Estimates from a network trained on simulations for known or invented materials.

* interface between Be3Hf and a-ZrO2: ML-DFT (r2SCAN) (remark: a learned potential made the glass; this method failed a lab check) effective work function 3.76 eV
* interface between largely disordered TaZn and a-HfO2, interfacial oxygen 2 nm⁻²: ML-DFT (r2SCAN) (remark: a learned potential made the glass; this method failed a lab check) effective work function 3.89 eV
* interface between Zr3Ni and a-HfO2: ML-DFT (r2SCAN) (remark: a learned potential made the glass; this method failed a lab check) effective work function 3.50 eV
* interface between crystalline Ta3ZrC4 and a-HfSiO4: ML-DFT (r2SCAN) (remark: a learned potential made the glass; this method failed a lab check) effective work function 4.22 eV
* interface between Co3Mn and a-SiO2: ML-DFT (r2SCAN) (remark: a learned potential made the glass; this method failed a lab check) effective work function 4.21 eV
* interface between Mn3Pb and a-SiO2: ML-DFT (r2SCAN) (remark: a learned potential made the glass; this method failed a lab check) effective work function 4.28 eV
* interface between PbSi3 and a-ZrO2, interfacial oxygen 4.5 nm⁻²: ML-DFT (r2SCAN) (remark: a learned potential made the glass; this method failed a lab check) effective work function 3.98 eV
* interface between BaLa and a-ZrO2: ML-DFT (r2SCAN) (remark: a learned potential made the glass; this method failed a lab check) effective work function 3.55 eV
* interface between largely disordered Re3Y and a-Al2O3, interfacial oxygen 2 nm⁻²: ML-DFT (r2SCAN) (remark: a learned potential made the glass; this method failed a lab check) effective work function 3.57 eV
* crystalline Ni3Os on amorphous HfO2: ML-DFT (r2SCAN) (remark: a learned potential made the glass; this method failed a lab check) effective work function 4.64 eV
* interface between crystalline Cu and a-HfSiO4, interfacial oxygen 4.5 nm⁻²: ML-DFT (r2SCAN) (remark: a learned potential made the glass; this method failed a lab check) effective work function 5.86 eV
* interface between Hf3Ir and a-ZrO2: ML-DFT (r2SCAN) (remark: a learned potential made the glass; this method failed a lab check) effective work function 3.65 eV
* Mg3Sc on amorphous Al2O3: ML-DFT (r2SCAN) (remark: a learned potential made the glass; this method failed a lab check) effective work function 3.39 eV
* interface between largely disordered Zr3Ba and a-SiO2: ML-DFT (r2SCAN) (remark: a learned potential made the glass; this method failed a lab check) effective work function 2.85 eV
* interface between crystalline Ru3W and a-ZrO2: ML-DFT (r2SCAN) (remark: a learned potential made the glass; this method failed a lab check) effective work function 4.28 eV
* interface between CoY and a-HfO2: ML-DFT (r2SCAN) (remark: a learned potential made the glass; this method failed a lab check) effective work function 3.30 eV